Estimates, from a fitted model

# ML-estimated high-frequency dielectric constant; ML-estimated linear thermal expansion coefficient [×10⁻⁶ K⁻¹]; ML-estimated volume per atom [Å³]
N₁.₇C₀.₃: 2.89, 37.2, 13.11
ordered SrCaIn₆O₁₁: 4.01, 10.8, 13.00
AsBiSe₂Te: 29.8, 15.2, 27.5
S0.995Se0.005: 4.72, 34.0, 25.6
La0.1Ga0.9N (space group P63mc): 5.4, 5.1, 12.29
AgCs₂I₅Tl₂: 4.47, 33.9, 41.7
BaInSe₄Tm: 6.1, 12.6, 28.7
Mo₂O₁₁V₂: 5.2, 16.6, 13.42